Estimated by a model fitted to DFT

rock-salt HoS (100)/fcc Ac (100) stack / estimated r2SCAN+rVV10 / work of separation 1.52 J/m²
rock-salt HgPo (110)/monoclinic CuAl (11-2) stack / estimated r2SCAN+rVV10 / work of separation 1.79 J/m²
cubic ZrN (100)/antifluorite Ir2P (111) stack / estimated r2SCAN+rVV10 / work of separation 3.19 J/m²
Pm-3m PdCu3(100) on Fd-3m ZnCr2O4(100) / estimated r2SCAN+rVV10 (remark: this method failed a lab check: work of separation) / work of separation 2.09 J/m²
hexagonal MnSb (10-11)/cubic NbC (100) stack / estimated r2SCAN+rVV10 / work of separation 1.58 J/m²
C15 YPt2 (111)/orthorhombic InI (001) stack / estimated r2SCAN+rVV10 (remark: this method failed a lab check: work of separation) / work of separation 1.59 J/m²
tetragonal LaOF (100)/SiC (110) [F-43m] stack / estimated r2SCAN+rVV10 / work of separation 1.29 J/m²
B2 HoRh (110)/monoclinic Ta2Te3 (20-1) stack / estimated r2SCAN+rVV10 / work of separation 1.42 J/m²
TiAl(101) on TiO2-ended SrTiO3(001) (cubic perovskite structure) / estimated r2SCAN+rVV10 (remark: this method failed a lab check: a work of adhesion's change between two substrates) / work of separation 2.16 J/m²
tetragonal Hf3Ge2 (100)/tetragonal MoO2 (100) stack / estimated r2SCAN+rVV10 / work of separation 2.68 J/m²
trigonal CaMg2Bi2 (0001)/cubic YN (100) stack / estimated r2SCAN+rVV10 / work of separation 0.92 J/m²
cubic ZrMo2 (110)/rhombohedral ZnSnF6 (01-12) stack / estimated r2SCAN+rVV10 (remark: this method failed a lab check: work of separation) / work of separation 3 J/m²